| Compound | Method | Result |
|---|---|---|
| In₀.₃₇₅Al₀.₆₂₅P₀.₉₃₇₅Sb₀.₀₆₂₅/AlAs₁₋ₓSbₓ (x = 0.75) heterojunction, coherently strained to (001)-oriented InP | ML-HSE06 + SOC | estimated energy gap of AlAs₀.₂₅Sb₀.₇₅ 1.3 eV |
| In0.6875Al0.3125P/AlAs on InP(110) | ML-HSE06 + SOC | estimated energy gap of AlAs 1.8 eV |
| AlₓGa₁₋ₓAs (x = 0.4375)/AlAs₁₋ₓPₓ (x = 0.4375) heterojunction, coherently strained to (001)-oriented Si₀.₅₃₁₂₅Ge₀.₄₆₈₇₅ | ML-HSE06 + SOC | estimated energy gap of AlAs₀.₅₆₂₅P₀.₄₃₇₅ 2.0 eV |
| InₓAl₁₋ₓSb (x = 0.875)/InSb heterojunction, coherently strained to (001)-oriented In₀.₆₂₅Ga₀.₃₇₅Sb | ML-HSE06 + SOC | estimated energy gap of InSb 0.11 eV |
| InₓGa₁₋ₓAs (x = 0.9375)/In₀.₈₁₂₅Ga₀.₁₈₇₅As₀.₀₆₂₅P₀.₉₃₇₅ heterojunction, coherently strained to (110)-oriented InAs₀.₆₈₇₅P₀.₃₁₂₅ | ML-HSE06 + SOC | estimated energy gap of In₀.₈₁₂₅Ga₀.₁₈₇₅As₀.₀₆₂₅P₀.₉₃₇₅ 0.9 eV |
| In₀.₆₂₅Al₀.₃₇₅As₀.₈₇₅P₀.₁₂₅/GaAs₁₋ₓSbₓ (x = 0.3125) heterojunction, coherently strained to (110)-oriented GaSb | ML-HSE06 + SOC | estimated energy gap of GaAs₀.₆₈₇₅Sb₀.₃₁₂₅ 0.21 eV |
| CdSe₁₋ₓTeₓ (x = 0.875)/HgₓCd₁₋ₓTe (x = 0.6875) heterojunction, coherently strained to (001)-oriented CdTe | ML-HSE06 + SOC | estimated energy gap of Hg₀.₆₈₇₅Cd₀.₃₁₂₅Te 0.15 eV |
| In₀.₃₁₂₅Al₀.₅Ga₀.₁₈₇₅As/GaAs₁₋ₓPₓ (x = 0.0625) heterojunction, coherently strained to (001)-oriented Al₀.₁₈₇₅Ga₀.₈₁₂₅As | ML-HSE06 + SOC | estimated energy gap of GaAs₀.₉₃₇₅P₀.₀₆₂₅ 1.4 eV |
| In0.5Al0.5As/AlAs0.4375Sb0.5625 on GaSb(001) | ML-HSE06 + SOC | estimated energy gap of AlAs₀.₄₃₇₅Sb₀.₅₆₂₅ 1.3 eV |
| Al₀.₆₈₇₅Ga₀.₃₁₂₅As₀.₄₃₇₅P₀.₅₆₂₅/GaAs₁₋ₓPₓ (x = 0.5625) heterojunction, coherently strained to (001)-oriented GaP | ML-HSE06 + SOC | estimated energy gap of GaAs₀.₄₃₇₅P₀.₅₆₂₅ 1.8 eV |
| In0.25Ga0.75As0.125P0.875/In0.1875Ga0.8125As0.6875P0.3125 on GaAs(001) | ML-HSE06 + SOC | estimated energy gap of In₀.₁₈₇₅Ga₀.₈₁₂₅As₀.₆₈₇₅P₀.₃₁₂₅ 1.4 eV |
| In₀.₁₂₅Al₀.₃₁₂₅Ga₀.₅₆₂₅N/InₓAl₁₋ₓN (x = 0.1875) heterojunction, coherently strained to (10−10)-oriented In₀.₃₁₂₅Al₀.₆₈₇₅N | ML-HSE06 + SOC | estimated energy gap of In₀.₁₈₇₅Al₀.₈₁₂₅N 3.7 eV |
| InₓAl₁₋ₓP (x = 0.5625)/Al₀.₈₇₅In₀.₁₂₅As₀.₈₁₂₅P₀.₁₈₇₅ heterojunction, coherently strained to (001)-oriented GaAs | ML-HSE06 + SOC | estimated energy gap of Al₀.₈₇₅In₀.₁₂₅As₀.₈₁₂₅P₀.₁₈₇₅ 1.9 eV |
| Si0.84375Ge0.15625/Si0.46875Ge0.53125 on Si(110) | ML-HSE06 + SOC | estimated energy gap of Si₀.₄₆₈₇₅Ge₀.₅₃₁₂₅ 0.7 eV |
| Zn₀.₇₅Cd₀.₂₅Se₀.₂₅Te₀.₇₅/AlₓGa₁₋ₓSb (x = 0.6875) heterojunction, coherently strained to (110)-oriented GaSb | ML-HSE06 + SOC | estimated energy gap of Al₀.₆₈₇₅Ga₀.₃₁₂₅Sb 1.3 eV |
| In₀.₆₈₇₅Ga₀.₃₁₂₅As₀.₂₅P₀.₇₅/GaAs₁₋ₓSbₓ (x = 0.6875) heterojunction, coherently strained to (001)-oriented InP | ML-HSE06 + SOC | estimated energy gap of GaAs₀.₃₁₂₅Sb₀.₆₈₇₅ 0.63 eV |
| Al₀.₁₂₅Ga₀.₈₇₅As₀.₈₁₂₅Sb₀.₁₈₇₅/GaAs₀.₁₈₇₅P₀.₅Sb₀.₃₁₂₅ heterojunction, coherently strained to (001)-oriented In₀.₁₂₅Ga₀.₈₇₅As | ML-HSE06 + SOC | estimated energy gap of GaAs₀.₁₈₇₅P₀.₅Sb₀.₃₁₂₅ 1.4 eV |
| In₀.₃₁₂₅Al₀.₆₂₅Ga₀.₀₆₂₅As/InₓGa₁₋ₓP (x = 0.375) heterojunction, coherently strained to (001)-oriented InP | ML-HSE06 + SOC | estimated energy gap of In₀.₃₇₅Ga₀.₆₂₅P 1.3 eV |
| AlₓGa₁₋ₓN (x = 0.4375)/InₓGa₁₋ₓN (x = 0.25) heterojunction, coherently strained to (10−10)-oriented AlN | ML-HSE06 + SOC | estimated energy gap of In₀.₂₅Ga₀.₇₅N 2.3 eV |
| GaSb/In0.375Al0.5625Ga0.0625As0.9375P0.0625 on InAs(001) | ML-HSE06 + SOC | estimated energy gap of In₀.₃₇₅Al₀.₅₆₂₅Ga₀.₀₆₂₅As₀.₉₃₇₅P₀.₀₆₂₅ 1.0 eV |
| In0.25Ga0.75As0.125Sb0.875/In0.875Al0.125As on AlSb(001) | ML-HSE06 + SOC | estimated energy gap of In₀.₈₇₅Al₀.₁₂₅As 0.36 eV |
| InAs/In0.0625Al0.9375As on In0.8125Ga0.1875P(001) | ML-HSE06 + SOC | estimated energy gap of In₀.₀₆₂₅Al₀.₉₃₇₅As 1.8 eV |
| GaAs₁₋ₓSbₓ (x = 0.375)/ZnS heterojunction, coherently strained to (001)-oriented InP | ML-HSE06 + SOC | estimated energy gap of ZnS 1.8 eV |
| MgSe/Zn₀.₃₇₅Cd₀.₂₅Mg₀.₃₇₅Se heterojunction, coherently strained to (001)-oriented Zn₀.₁₂₅Cd₀.₈₇₅Se | ML-HSE06 + SOC | estimated energy gap of Zn₀.₃₇₅Cd₀.₂₅Mg₀.₃₇₅Se 2.2 eV |
| Si0.71875Ge0.28125/ZnS0.25Te0.75 on InP(001) | ML-HSE06 + SOC | estimated energy gap of ZnS₀.₂₅Te₀.₇₅ 1.7 eV |
| ZnTe/GaAs₁₋ₓSbₓ (x = 0.5625) heterojunction, coherently strained to (001)-oriented In₀.₂₅Al₀.₇₅Sb | ML-HSE06 + SOC | estimated energy gap of GaAs₀.₄₃₇₅Sb₀.₅₆₂₅ 0.20 eV |
| AlAs₁₋ₓSbₓ (x = 0.375)/In₀.₇₅Ga₀.₂₅As₀.₉₃₇₅P₀.₀₆₂₅ heterojunction, coherently strained to (001)-oriented InP | ML-HSE06 + SOC | estimated energy gap of In₀.₇₅Ga₀.₂₅As₀.₉₃₇₅P₀.₀₆₂₅ 0.51 eV |
| InₓGa₁₋ₓP (x = 0.125)/In₀.₃₇₅Al₀.₀₆₂₅Ga₀.₅₆₂₅P heterojunction, coherently strained to (001)-oriented GaAs | ML-HSE06 + SOC | estimated energy gap of In₀.₃₇₅Al₀.₀₆₂₅Ga₀.₅₆₂₅P 2.0 eV |
| InₓGa₁₋ₓP (x = 0.75)/InₓAl₁₋ₓAs (x = 0.25) heterojunction, coherently strained to (001)-oriented GaAs | ML-HSE06 + SOC | estimated energy gap of In₀.₂₅Al₀.₇₅As 1.8 eV |
| InₓGa₁₋ₓAs (x = 0.6875)/In₀.₃₇₅Al₀.₆₂₅As₀.₅₆₂₅P₀.₄₃₇₅ heterojunction, coherently strained to (001)-oriented InP | ML-HSE06 + SOC | estimated energy gap of In₀.₃₇₅Al₀.₆₂₅As₀.₅₆₂₅P₀.₄₃₇₅ 1.8 eV |
| AlₓGa₁₋ₓAs (x = 0.5625)/In₀.₄₃₇₅Ga₀.₅₆₂₅As₀.₈₁₂₅P₀.₁₈₇₅ heterojunction, coherently strained to (001)-oriented Si₀.₃₇₅Ge₀.₆₂₅ | ML-HSE06 + SOC | estimated energy gap of In₀.₄₃₇₅Ga₀.₅₆₂₅As₀.₈₁₂₅P₀.₁₈₇₅ 1.0 eV |
| AlAs₁₋ₓPₓ (x = 0.1875)/InₓAl₁₋ₓP (x = 0.1875) heterojunction, coherently strained to (110)-oriented In₀.₆₂₅Al₀.₃₇₅P | ML-HSE06 + SOC | estimated energy gap of In₀.₁₈₇₅Al₀.₈₁₂₅P 2.0 eV |